Surrogate-model predictions

a film of Be (0001) on orthorhombic perovskite-structured NaTaO3 (120) was studied in ML-estimated r2SCAN+rVV10 (remark: this method failed a lab check: a work of adhesion's change between two substrates), where its work of separation (WoS) equals 0.7 J m-2.
Within ML-estimated r2SCAN+rVV10, a film of Ce (001) on SiC (110) (zinc blende type) (remark: this method failed its lab check) is found to have a work of separation (WoS) of 3.2 J m-2.
Within ML-estimated r2SCAN+rVV10, P63/mmc Ta4AlC3(0001) on Fm-3m Rb2Se(110) (remark: this method failed a lab check: work of separation) is found to have a work of interfacial separation of 1.06 J m-2.
Within ML-estimated r2SCAN+rVV10, a NiSi (001) (Pnma)/LuRh2 (100) (Fd-3m) junction is found to have a work of interfacial separation of 4.3 J m-2.
a film of Sr (001) on rhombohedral MoB2-structured MoB2 (01−12) was studied in ML-estimated r2SCAN+rVV10 (remark: this method has passed no lab check, and failed one on pairs that react), where its work of separation (WoS) equals 2.05 J m-2.
Within ML-estimated r2SCAN+rVV10, Fm-3m Na2Se(111) on R-3m RbHoSe2(10-11) is found to have a work of interfacial separation of 0.33 J m-2.
Within ML-estimated r2SCAN+rVV10, a W (110) (Im-3m)/LaTaO4 (100) (P21/c) junction (remark: this method failed a lab check: work of separation) is found to have a work of interfacial separation of 1.35 J m-2.
Within ML-estimated r2SCAN+rVV10, a SrTl (100) (Pm-3m)/CuPN2 (101) (I-42d) junction (remark: this method failed a lab check: work of separation) is found to have a work of interfacial separation of 2.69 J m-2.